Estimates for ideal, clean interfaces

Compound; Method; Work of separation W_sep [J m-2]
P6_3/mmc copper aluminum oxide (11-20) grown on P2/c gadolinium tantalate (001); surrogate r²SCAN+rVV10; 1.9